Neural-network predictions for known or invented materials

Calculations on the β-Al0.5In0.25Ga1.25O3/β-AlIn0.25Ga0.75O3 heterojunction on β-Al0.5Ga1.5O3(−201) with an ML model of a dielectric-dependent hybrid+SOC (remark: this method failed a lab check) yield an electron barrier from β-Al0.5In0.25Ga1.25O3 into β-AlIn0.25Ga0.75O3 of 0.37 eV.
With ML-DFT-HSE06, we obtain for F on the O site in zinc pyroarsenate in No. 15 (remark: further charges may be stable) a (0/+1) donor level above the valence band of 3.02 eV.
Calculations on Ca6Hf2Si3Rh4 in No. 75 with ML-DFT-r2SCAN yield a room-temperature resistivity of 74 uOhm cm.
With ML-DFT-r2SCAN, we obtain for the Sb–Rh antisite pair in SbRhO3 in No. 62 (charge: 0) a close anti-site pair energy of 2.59 eV.
With ML-DFT-r2SCAN, we obtain for Ba5(BO3)3Br in C2221 a hole effective mass of 3.5 mₑ.
Calculations on FeGaCl5 in C2/c with ML-DFT-HSE06 yield an ε_inf of 2.92.
Calculations on orthorhombic PdS2(001)/hexagonal PtSn(10-10) with ML-r2SCAN+rVV10 (remark: this method failed a lab check) yield an ideal work of separation (W_sep) of 0.63 J m⁻².
Calculations on TiHgBa in No. 186 with ML-DFT-r2SCAN yield a room-temperature resistivity of 149 uOhm cm.
Calculations on Pb(111)/BaF2(111) with ML-r2SCAN+rVV10 with HSE06 band edges yield an n-type Schottky barrier height of 3.37 eV.
Calculations on CaCoF6 in No. 148 with ML-r2SCAN+U and HSE06 yield an ε_inf of 2.43.
Calculations on MgIn8 in No. 139 with ML-DFT-r2SCAN yield a plasma frequency of 8.04 eV.
With ML-DFT-r2SCAN, we obtain for Ta5Nb5W2 in No. 140 an enthalpy of formation of 0.00 eV per atom.
With ML-r2SCAN+rVV10 with HSE06 band edges, we obtain for Ru(0001) on ZrO2-ended BaZrO3(001) (cubic perovskite structure) an n-type Schottky barrier height of 1.79 eV.
With ML-r2SCAN+rVV10 with HSE06 band edges, we obtain for fcc Au(110) on top of cubic GaP(110) (remark: this method failed a lab check) an n-type Schottky barrier height of 1.36 eV.
With ML-DFT-HSE06, we obtain for interstitial H in Na4AlSi7ON11 in P1 (remark: further charges may be stable) a (0/+1) donor level above the valence band of 3.39 eV.
With ML-DFT-r2SCAN, we obtain for CrPt2Au in No. 123 a plasma frequency of 5.30 eV.
With ML-DFT-r2SCAN, we obtain for a dilute Ti solute in Rh in Fm-3m a solution energy relative to the elemental solute of -2.68 eV.
With ML-DFT-r2SCAN, we obtain for iridium monosilicide (100) in No. 198 an oxygen adsorption energy calculated with the r²SCAN functional of 0.06 eV.
With ML-DFT-r2SCAN, we obtain for Ca8Ir3 in No. 148 a plasma frequency of 2.08 eV.
Calculations on Si4Te5Se3 (100) in No. 82 with ML-DFT-r2SCAN yield an ionization energy of 5.52 eV.
With ML-r2SCAN+rVV10, we obtain for SnTe2WSeO6 in No. 146 a predicted band gap of 1.18 eV.
Calculations on SrCa4P8 in C2/m with ML-DFT-r2SCAN yield a shear elastic modulus of 38.9 GPa.
Calculations on BaCa5Te6 in No. 12 with ML-r2SCAN+rVV10 yield a hole effective mass of 0.60 mₑ.
With ML-HSE06 with spin-orbit coupling where it matters, over all directions, we obtain for Sr5Cd2CuNi5O13 in No. 63 (carriers: electrons) an electron effective mass of 2.67 mₑ.
With ML-r2SCAN+rVV10, we obtain for Zr0.11Te0.68Se0.21 glass (remark: a learned potential made the glass) an elastic modulus (E) of 20.6 GPa.
Calculations on Hf3AgC2 in No. 194 with ML-DFT-HSE06 yield a predicted band gap of 0.00 eV.
With ML-DFT-r2SCAN, we obtain for Y2MgAg6 (20-1) in No. 12 a work function of 3.76 eV.
With ML-DFT-r2SCAN, we obtain for CaRuSiSe5 in No. 121 an enthalpy of formation of -0.80 eV per atom.
Calculations on YMg in No. 221 with ML-DFT-r2SCAN yield a room-temperature resistivity of 32.7 uOhm cm.
Calculations on Ho on the Ca site in gittinsite (CaZrSi2O7) (growth conditions most conducive to defect formation) with ML-r2SCAN with HSE06 band edges (remark: further charges may be stable) yield an E_form (EF at midgap) of -0.80 eV.
Calculations on ZnO(000-1) contacted by Er2Pt with ML-DFT-r2SCAN yield an interface energy per unit area of -5.71 J m⁻².
With ML-DD-RSH-CAM, we obtain for a H interstitial defect in Al2Ge2S3 in No. 146 (remark: further charges may be stable) a (0/+1) donor level above the valence band of 0.69 eV.